compound & symmetry & theory & remark & result \\
\hline
C2TcY & Pnma, no. 62 & ML-r2SCAN & - & Im ε_inter at ħω = 1 eV 23.3 \\
Ba5In6 & P-6m2, no. 187 & ML-r2SCAN & - & maximum plasma frequency 2.16 eV \\
GdO6Rb2Sc & P31m, no. 157 & ML-r2SCAN & - & total infrared intensity 4936 km/mol \\
Ag4Sr2Zn5 & Fmmm, no. 69 & ML-r2SCAN & - & volume 20.9 Å^3/atom \\
LiIn5S8 & F-43m & ML-r2SCAN+rVV10 and r2SCAN & - & polaronic hole mass 2.29 m_e \\
Bi2Mg2MnPdY3 & Amm2, no. 38 & ML-r2SCAN & - & reflectivity at 550 nm 46.0 % \\
Cl6Te4W & C2/c, no. 15 & ML-r2SCAN+rVV10 shifted to the HSE06 gap & - & photon energy at which the direct absorption coefficient reaches 1 μm⁻¹ 1.25 eV \\
GePaTa & Fmmm, no. 69 & ML-r2SCAN & - & θD 307 K \\
BiO6Rb2Sb & Fm-3m, no. 225 & ML-r2SCAN & - & Im ε_inter at ħω = 0.5 eV 2.01 \\
Fe2MnV & I4mm, no. 107 & ML-r2SCAN & - & ⟨ωph⟩ 213 cm-1 \\
GaRhSi2Y & I-4m2, no. 119 & ML-r2SCAN & - & elastic modulus c33 236 GPa \\
Al2Au6B2Ge3Mo2Ni4 & Cmmm, no. 65 & ML-r2SCAN & - & energy by which FM order is favored over the best competing order -3 meV per magnetic atom \\
Ba4PtRh3 & Pmm2, no. 25 & ML-r2SCAN & - & unscreened intraband plasma energy 2.53 eV \\
Ag2Ba2CaO2Se2 & I4/mmm, no. 139 & ML-r2SCAN & - & predicted derivative of the band gap with respect to ln V -2.99 eV \\
Br4Cl26Ga9Rb9 & C2/m, no. 12 & ML-r2SCAN+rVV10 shifted to the HSE06 gap & - & birefringence in the long-wavelength limit 0.0212 \\
AlBrO4Ra3 & Pnma, no. 62 & ML-r2SCAN & - & mh* (DOS) 6.7 m_e \\
Ba3Sr4Cu16F46 & P-4m2 & ML-r2SCAN & - & predicted SOC-corrected minimum direct gap 1.37 eV \\
Pt4Rh2Si6Sm2Zr & R3m, no. 160 & ML-r2SCAN & - & plasma frequency along the direction where it is lowest 2.36 eV \\
a-(SnO2)0.416(Ga2O3)0.188(ZrO2)0.286(In2O3)0.11 & - & ML-r2SCAN+rVV10 & a learned potential made the glass & average number of nearest neighbors per cation 5.63 \\
CaYZn3 & Cmcm, no. 63 & ML-r2SCAN & probably metallic, and in good metals electrons carry most of the heat & κph,min 0.607 W/m-K \\
GePd4Sc3 & P4/mmm, no. 123 & ML-r2SCAN & - & DFT+SOC formation energy -0.83 eV atom⁻¹ \\
I8Mn3Rb2 & R-3m, no. 166 & ML-r2SCAN+U+rVV10 & - & hole effective mass in the ab plane 1.88 m_e \\
Ag2O3P & R3, no. 146 & ML-HSE06 & - & predicted min. direct gap 2.81 eV \\
MoNbW4 & C2/m, no. 12 & ML-r2SCAN & - & magnetic moment 0.000 μB per atom \\